A machine-learned model estimated all of the following values to approximate the stated functional; they are not calculations or measurements. Some random noise has been added.

What does ML-HSE06 hybrid DFT give for the binding energy (positive if they attract) (between neutral defects) of an interstitial cobalt atom neighboring an interstitial nickel atom in cuprite Cu2O? 1.7 eV.
If you need the E_bind (neutral pair from neutral constituents, > 0 is attractive) for Be on C's site next to interstitial N in C (Fd-3m), ML-HSE06 hybrid DFT gives 4.9 eV.
ML-HSE06 hybrid DFT predicts the binding energy of the complex (neutral defects, positive means attraction) for a Ti-for-In substitution adjacent to an Au interstitial in bixbyite indium oxide (Ia3̄) to be 0.8 eV.
The ML-HSE06 hybrid DFT prediction for the pairing energy (isolated defects minus complex) for neutral defects of Br on O's site next to W on La's site in hexagonal La2O3 (P-3m1) is about 0.5 eV.
System: the Zr-Cl pair (Zr_{i}–Cl_{As}) in cubic boron monoarsenide (F-43m); functional: ML-HSE06 hybrid DFT; E_bind (neutral pair from neutral constituents, > 0 is attractive): 2.5 eV.
For the binding energy (positive if they attract) (between neutral defects) of the (P_Cu–Mn_i) defect complex in cuprite (Cu2O), ML-HSE06 hybrid DFT yields 3.2 eV.
For the binding energy E<sub>b</sub> (neutral defects, energy cost of separating the pair) for Ge on Y's site next to Ti on Y's site in cubic Y2O3 (Ia-3), the ML-HSE06 hybrid DFT value is 0.51 eV.
The binding energy (positive if they attract) (between neutral defects) for a gallium dopant on a titanium site adjacent to interstitial molybdenum (Ga_{Ti}–Mo_{i}) in tetragonal strontium titanate (I4/mcm), according to ML-HSE06 hybrid DFT, is 2.82 eV.
For a defect pair of vanadium at an interstitial site and Ni substituting for B in hexagonal boron nitride, the binding energy Eb (positive means attraction) for neutral pair from neutral constituents expected from ML-HSE06 hybrid DFT is about 2.0 eV.
In this work, the pairwise binding energy for the F adatom paired with the Sn_Te substitutional defect at nearest-neighbour distance in monolayer molybdenum ditelluride (remark: all defects neutral) at the ML-HSE06 hybrid DFT level is 2.4 eV.
For a system consisting of substitutional Ga on the Mo site paired with a single C adatom at nearest-neighbour distance in monolayer molybdenum disulfide, the ML-HSE06 hybrid DFT pair stabilization energy (energy saved by combining two neutral defects into a neutral complex) is 2.3 eV.
The E_b for neutral pair from neutral constituents (positive means attraction) obtained with ML-HSE06 hybrid DFT for a Sb_F-Cl_F pair in fluorite CaF₂ is about 0.3 eV.
